Mn5V2CoPd8Rh3(001) slab in Pm, monoclinic
functional: ML-r²SCAN
surface formation energy: 1.69 J/m2

BL ZrGeTe4
functional: ML-r²SCAN+rVV10
remark: this method failed a lab check
work of separation: 0.347 J/m2

BiGaV2O8 in P-1, triclinic
functional: ML-r²SCAN
rigidity modulus: 47.3 GPa

Ba3InBi3 in P6_3/m, hexagonal, absolute temperature 300 K
functional: ML-r²SCAN+rVV10
lattice thermal conductivity κl in the absence of isotopic disorder: 0.89 W/m-K

TiW (110) [bcc (110)] on rhombohedral Al2O3 (0001), lattice match 4
functional: ML-r²SCAN+rVV10 with HSE06 band edges
remark: this method failed a lab check
electron barrier height: 3.92 eV

SrMg3Hg2Ag4 in P2/m
functional: ML-r²SCAN+rVV10
bulk modulus K: 58 GPa

V4SiNiO11 in P1, triclinic, O-site Cl, Δμ at the growth limit of lowest defect ΔHf
functional: ML-r²SCAN with HSE06 band edges
remark: further charges may be stable
formation energy for EF in the middle of the band gap: 1.61 eV

Tl3CrS3 in P2_1/m, monoclinic, absolute temperature 300 K
functional: ML-r²SCAN+rVV10
lattice thermal conductivity κl in the absence of isotopic disorder: 0.82 W/m-K

Na2MgHfSe4 in P2/m
functional: ML-r²SCAN
CBM effective mass: 0.52 mₑ

Ti4Ga5Al in P4/m, tetragonal
functional: ML-r²SCAN
E_f: -0.49 eV/atom

Ba16Nb5N19 in P-1, triclinic
functional: ML-r²SCAN
CBM effective mass: 1.36 mₑ

In2S5 in Cc, monoclinic, absolute temperature 300 K
functional: ML-r²SCAN+rVV10
lattice thermal conductivity κl in the absence of isotopic disorder: 0.81 W/m-K

monolayer ZrNCl/ZrSiS
functional: ML-r²SCAN+rVV10
unrelaxed separation energy per unit area: 0.24 J/m2

W8O in I4/mmm, tetragonal
functional: ML-HSE
estimated bandgap energy: 0.00 eV

amorphous Ag17Si10Sn3Se70
functional: ML-r²SCAN with HSE06's shift
remark: a learned potential made the glass; this method failed a lab check
estimated Tauc-plot optical bandgap: 0.94 eV

Tl3BiCl6(110) slab in P4_2/m, tetragonal
functional: ML-r²SCAN+rVV10
surface formation energy: 0.24 J/m2

Fe3Ge3Mo2Pt in P2_1/m, monoclinic
functional: ML-r²SCAN, quasi-harmonic to first order
mean linear thermal expansion coefficient at 300 K from r2SCAN: 11.4 10⁻⁶/K

amorphous Ga0.7Sc0.3O1.65/4H-SiC insulator-semiconductor interface
functional: ML-r²SCAN with hybrid band edges
remark: a learned potential made the glass; this method failed a lab check
conduction-band offset (Ga0.7Sc0.3O1.65 minus 4H-SiC): -0.33 eV

RbLiSe in Pnma
functional: ML-r²SCAN
remark: without LO-TO splitting
highest Γ-point phonon frequency: 388 cm-1

ZnTe/AlSb0.5As0.5 heterojunction, pseudomorphic on InP(001)
functional: ML-HSE06 + spin-orbit coupling
remark: this method failed a lab check
conduction-band offset (AlAs0.5Sb0.5 minus ZnTe): -0.44 eV

YVO4 in P21/c, (001) surface, from the bulk band edges
functional: ML-HSE
ionization energy: 8.91 eV

ScVCrMg in F-43m, cubic
functional: ML-r²SCAN, quasi-harmonic to first order
mean linear thermal expansion coefficient at 300 K from r2SCAN: 14.3 10⁻⁶/K

AgMg(110) on KBr(110) (rock salt structure)
functional: ML-r²SCAN+rVV10
remark: this method failed a lab check
work of separation: 0.36 J/m2

BaSrMgS3 in Pnma, orthorhombic, absolute temperature 300 K
functional: ML-r²SCAN+rVV10
lattice thermal conductivity κl in the absence of isotopic disorder: 2.38 W/m-K